All results below come from a machine-learned surrogate that estimates what the named method would give; none is a calculation or measurement. Some random noise has been added.

Question: For the Au (111)-on-Nb-terminated aluminium diboride-type NbB2 (0001) interface carrying 6.0e14 F atoms per square centimetre (remark: this method has passed no lab check, and failed one on pairs that react), what is the relaxed separation work (lower of the values for leaving the impurity on the film or on the substrate) in surrogate r2SCAN+rVV10? Answer: about 1.6 J/m^2.
For the Ba-Y pair (BaSi–YSi) in elemental silicon, surrogate HSE06 gives the E_bind for neutral pair from neutral constituents (positive if bound) as 2.40 eV.
As for substitutional vanadium next to Nb in an interstitial position in diamond-cubic Ge, the binding energy (neutral defects, positive means attraction) with surrogate HSE06 comes out at 1.99 eV.
Property: binding energy of the complex (neutral pair from neutral constituents, positive means attraction); system: a F vacancy next to a B dopant on a Ca site in cubic CaF2 (Fm-3m); surrogate HSE06 value: about 0.4 eV.
Surrogate HSE06 puts the complex binding energy (positive = bound) for neutral pair from neutral constituents for an arsenic dopant on a copper site complexed with a copper interstitial in cuprite Cu2O at 1.22 eV.
Property: segregation energy per dopant atom; system: the CaBi2/SiGe (100) interface with one H atom in an interstitial position (remark: an idealized interface); surrogate r2SCAN value: -0.8 eV.
The segregation energy (best interface site versus semiconductor bulk, negative values favour pile-up) that surrogate r2SCAN assigns to an interstitial W atom at the Si (100) face beneath a layer of TiSb (relaxed from COD 1531830) (remark: an idealized interface) is -2.6 eV.
Density functional theory with surrogate HSE06 puts the binding energy (positive if they attract) (between neutral defects) for the Cu_Ge–As_Si center in zinc-blende Si0.5Ge0.5 (ordered alloy phase) at 1.4 eV.
With the surrogate r2SCAN functional, the relaxed work of separation (impurity left on the energetically preferred surface) for Pb (001) on C40-type TaSi2 (11-21) with N at an areal density of 12.2 nm^-2 trapped beneath the film (remark: not checked against measurements) works out to 0.3 J/m^2.
For Ca at a site normally held by Te next to the V_Te defect in 1L MoTe2, the neutral-state binding energy expected from surrogate HSE06 is 0.38 eV.
Turning to S at the Si position next to a Ge vacancy in zinc-blende Si₀.₅Ge₀.₅ (an ordered alloy), the surrogate HSE06 pairing energy for neutral pair from neutral constituents (positive means attraction) amounts to about 2.8 eV.
Surrogate HSE06 incremental interstitial binding energy for Ge containing one vanadium atom in an interstitial position attached to a vacancy with one Bi on neighbouring lattice sites (remark: all defects neutral): 2.9 eV.
At the surrogate HSE06 level, the neutral-interstitial binding energy for a single S interstitial added to the Bi2V complex in diamond cubic Si (Fd-3m) is 3.3 eV.
Evaluating the work of separation (relaxed separated slabs minus the joined interface, per unit area, with the impurity on its preferred side) for the Ba (110)-on-CuAl2-type Ta2Si (112) interface carrying an amount of O equivalent to 0.56 ML (remark: not checked against measurements) with surrogate r2SCAN gives about 1.81 J/m^2.
Turning to Pd (001) bonded to delafossite-type PtCoO2 (01-12) with Mg impurities at 1.2e15 cm⁻² in between (remark: this method has passed no lab check, and failed one on pairs that react), the surrogate r2SCAN+rVV10 film-substrate work of separation (including relaxation, with the impurity remaining on the surface where it is more stable) amounts to about 3.1 J/m^2.
When a B–vacancy defect pair (B_i–V_O) in beta-Ga2O3 is treated with surrogate HSE06, the binding energy E_b for neutral pair from neutral constituents (positive if bound) is 0.65 eV.
